# ML estimates for possibly hypothetical materials

We ran ML-r²SCAN on an amorphous SiO2–HfO2 dielectric stack incorporating a layer of In–Ta–O with cation fractions of 75% In and 25% Ta (remark: a learned potential made the glass; this method failed a lab check; the HfO2 is largely crystalline) and found that its threshold voltage shift is -0.116 V.
When the a-SiO2/a-HfO2 interface with ThO_x interlayer is calculated with ML-r²SCAN (remark: a learned potential made the glass; this method failed a lab check; the HfO2 is largely crystalline), the threshold voltage shift is -0.413 V.
When an amorphous SiO2–HfO2 dielectric stack incorporating a layer of Rb–Al–O with cation fractions of 75% Rb and 25% Al is calculated with ML-r²SCAN (remark: a learned potential made the glass; this method failed a lab check; the HfO2 is largely crystalline), the threshold voltage shift is -1.631 V.
When an amorphous SiO2–HfO2 dielectric stack incorporating a layer of Ag–Ge–O with cation fractions of 50% Ag and 50% Ge is calculated with ML-r²SCAN (remark: a learned potential made the glass; this method failed a lab check; the HfO2 is largely crystalline), the threshold voltage shift is -0.710 V.
We ran ML-r²SCAN on an amorphous SiO2–HfO2 dielectric stack incorporating a layer of Sr–Zr–O with cation fractions of 75% Sr and 25% Zr (remark: a learned potential made the glass; this method failed a lab check; the HfO2 is largely crystalline) and found that its threshold voltage shift is -0.946 V.
When an amorphous SiO2–HfO2 dielectric stack incorporating a layer of Ce–Ta–O with cation fractions of 50% Ce and 50% Ta is calculated with ML-r²SCAN (remark: a learned potential made the glass; this method failed a lab check; the HfO2 is largely crystalline), the threshold voltage shift is -0.438 V.
We ran ML-r²SCAN on an amorphous SiO2–HfO2 dielectric stack incorporating a layer of Ho–Lu–O with cation fractions of 50% Ho and 50% Lu (remark: a learned potential made the glass; this method failed a lab check; the HfO2 is largely crystalline) and found that its threshold voltage shift is -0.287 V.
When an amorphous SiO2–HfO2 dielectric stack incorporating a layer of Ho–Be–O with cation fractions of 75% Ho and 25% Be is calculated with ML-r²SCAN (remark: a learned potential made the glass; this method failed a lab check; the HfO2 is largely crystalline), the threshold voltage shift is -0.279 V.
We ran ML-r²SCAN on an amorphous SiO2–HfO2 dielectric stack incorporating a layer of Yb–Sr–O with cation fractions of 75% Yb and 25% Sr (remark: a learned potential made the glass; this method failed a lab check; the HfO2 is largely crystalline) and found that its threshold voltage shift is -0.528 V.
We ran ML-r²SCAN on an amorphous SiO2–HfO2 dielectric stack incorporating a layer of Gd–Sc–O with cation fractions of 50% Gd and 50% Sc (remark: a learned potential made the glass; this method failed a lab check; the HfO2 is largely crystalline) and found that its threshold voltage shift is -0.297 V.
When an amorphous SiO2–HfO2 dielectric stack incorporating a layer of Yb–Sc–O with cation fractions of 75% Yb and 25% Sc is calculated with ML-r²SCAN (remark: a learned potential made the glass; this method failed a lab check; the HfO2 is largely crystalline), the threshold voltage shift is -0.225 V.
When amorphous SiO2/HfO2 with an oxide layer of 50% In and 50% Mg is calculated with ML-r²SCAN (remark: a learned potential made the glass; this method failed a lab check; the HfO2 is largely crystalline), the threshold voltage shift is -0.270 V.
When amorphous SiO2/HfO2 with an oxide layer of 75% W and 25% Ac is calculated with ML-r²SCAN (remark: a learned potential made the glass; this method failed a lab check; the HfO2 is largely crystalline), the threshold voltage shift is -0.352 V.
We ran ML-r²SCAN on an amorphous SiO2–HfO2 dielectric stack incorporating a layer of V–Yb–O with cation fractions of 50% V and 50% Yb (remark: a learned potential made the glass; this method failed a lab check; the HfO2 is largely crystalline) and found that its threshold voltage shift is -0.117 V.
We ran ML-r²SCAN on an amorphous SiO2–HfO2 dielectric stack incorporating a layer of W–Ho–O with cation fractions of 75% W and 25% Ho (remark: a learned potential made the glass; this method failed a lab check; the HfO2 is largely crystalline) and found that its threshold voltage shift is -0.181 V.
We ran ML-r²SCAN on an amorphous SiO2–HfO2 dielectric stack incorporating a layer of Nd–Yb–O with cation fractions of 50% Nd and 50% Yb (remark: a learned potential made the glass; this method failed a lab check; the HfO2 is largely crystalline) and found that its threshold voltage shift is -0.430 V.